Estimates from a network trained on simulations for real and hypothetical materials (not calculations).

Calculations on Sr2ZnCoO4 in P3_121 with ML-r²SCAN+U yield a bulk modulus B of 100 GPa.